We used a machine-learned model to estimate what the named method would give for every value below; these are not calculations or measurements. Some random noise has been added.

The ML-estimated hybrid DFT (HSE06) value of the pair binding energy (neutral defects, energy cost of separating the pair) for the complex formed by interstitial cobalt and a substitutional manganese impurity in diamond cubic Si (Fd-3m) is about 1.9 eV.
In this work, the association energy (neutral defects, isolated defects minus complex) for Ta on Ge's site next to Zn on Ge's site in zinc-blende SiGe (F-43m, an ordered alloy) at the ML-estimated hybrid DFT (HSE06) level is 0.9 eV.
For silicon-I containing the Sc_i defect attached to a dopant-vacancy complex of composition Te4V, the ML-estimated hybrid DFT (HSE06) neutral-interstitial binding energy is about 0.45 eV.
System: Te on Ge's site next to interstitial Ru in diamond-cubic Ge (Fd-3m); functional: ML-estimated hybrid DFT (HSE06); binding energy (positive if they attract) (between neutral defects): 1.24 eV.
For a Fe(Si)-Fe(Ge) pair in zinc blende Si0.5Ge0.5 (F-43m, ordered mixed crystal), the binding energy of the complex (neutral pair from neutral constituents, positive = bound) expected from ML-estimated hybrid DFT (HSE06) is 0.9 eV.
With ML-estimated hybrid DFT (HSE06), the stepwise interstitial binding energy for the complex formed when the Ta_i defect joins a vacant site bordered by four Si in substitutional positions in germanium (remark: all defects neutral) is 3.9 eV.
What does ML-estimated hybrid DFT (HSE06) give for the pair binding energy (neutral defects, positive means attraction) of a substitutional C impurity at the Ge site next to a substitutional P impurity at the Ge site in zinc blende Si0.5Ge0.5 (ordered arrangement of the alloy atoms)? 0.29 eV.
